Surrogate-model predictions

| Crystal | Theory | Remark | Ideal work of separation [J m-2] |
|---|---|---|---|
| tetragonal AgLaOS(001) deposited on orthorhombic AlO$_{2}$H(100) | estimated r²SCAN+rVV10 | - | 0.62 |
| tetragonal Nb$_{4}$N$_{5}$(100) deposited on orthorhombic PtSi(011) | estimated r²SCAN+rVV10 | - | 1.94 |
| cubic CoAl(111) deposited on α-Ti$_{3}$SiC$_{2}$(0001) | estimated r²SCAN+rVV10 | - | 5.05 |
| β′-NbRu(110) deposited on tetragonal NbAs(001) | estimated r²SCAN+rVV10 | - | 5.07 |
| orthorhombic YGe(111) deposited on tetragonal BiOI(001) | estimated r²SCAN+rVV10 | this method failed a lab check: work of separation | 0.45 |
| tetragonal Mo$_{2}$B(001) deposited on trigonal SrZn$_{2}$P$_{2}$(10$\bar{1}$1) | estimated r²SCAN+rVV10 | this method failed a lab check: work of separation | 2.2 |
| Al(111)/RuO$_{2}$(101) | estimated r²SCAN+rVV10 | this method has passed no lab check, and failed one on pairs that react | 3.82 |
| cubic YPd$_{3}$(100) deposited on cubic BP(100) | estimated r²SCAN+rVV10 | this method failed a lab check: work of separation | 3.49 |
| hexagonal Hf$_{3}$Al$_{3}$C$_{5}$(0001) deposited on hexagonal LaCu$_{2}$(10$\bar{1}$1) | estimated r²SCAN+rVV10 | - | 2.61 |
| ZrSi2-type HfGe$_{2}$(010) deposited on hexagonal LaCu$_{2}$(10$\bar{1}$0) | estimated r²SCAN+rVV10 | - | 2.88 |
| Pnnm PtGe2(110) on Pm-3m CoGa(110) | estimated r²SCAN+rVV10 | - | 1.98 |
| trigonal Sm$_{2}$O$_{2}$S(01$\bar{1}$1) deposited on tetragonal InGaSb$_{2}$(100) [zincblende (110)] | estimated r²SCAN+rVV10 | - | 0.39 |
| tetragonal Ni$_{3}$P(101) deposited on rhombohedral RbTbSe$_{2}$(0001) | estimated r²SCAN+rVV10 | this method failed a lab check: work of separation | 0.54 |
| cubic RhSi(100) deposited on tetragonal Hf$_{2}$Si(211) | estimated r²SCAN+rVV10 | - | 3.55 |
| Ta(110)/TiO2-terminated BaTiO$_{3}$(001) | estimated r²SCAN+rVV10 | this method failed a lab check: a work of adhesion's change between two substrates | 3.13 |
| Immm Ti3B4(001) on I4/m Ti4O5(100) | estimated r²SCAN+rVV10 | - | 2.58 |